Surrogate-model predictions

| Crystal | Theory | Remark | Work of separation W$_{sep}$ [J/m2] |
|---|---|---|---|
| B-type pentoxide-type Nb$_2$O$_5$(100) with a La(111) overlayer | ML-r2SCAN+rVV10 | this method failed a lab check: a work of adhesion's change between two substrates | 2.24 |
| P-6m2 ZrTe(10-10) on Pmmn Cu3Al(021) | ML-r2SCAN+rVV10 | - | 0.91 |